Rough figures, taken from calculations and perturbed at random.

Approximate DFT-r2SCAN | substitutional C on the As site at the In0.25Ga0.75As/GaAs(001) interface (1.56×10¹⁴ atoms/cm²) | dopant energy in bulk In0.25Ga0.75As relative to bulk GaAs | -0.06 eV
System: a GaSe(0001) (P63/mmc)/rhombohedral Sb2Te3(0001) heterostructure; functional: approximate r2SCAN+rVV10 with HSE06 band edges; valence band offset ΔE_v (positive if lower in the substrate): about -0.70 eV.
Estimated E_mig for 3D diffusion for N diffusing interstitially in zircon-type ZrSiO4 (q=-3) (approximate DFT-r2SCAN): about 2.01 eV.
Based on approximate DFT-r2SCAN, the migration barrier along [0 0 1] for C diffusing interstitially in orthorhombic YF3 (q=-2, unpaired electrons: 2) is estimated at 0.83 eV.
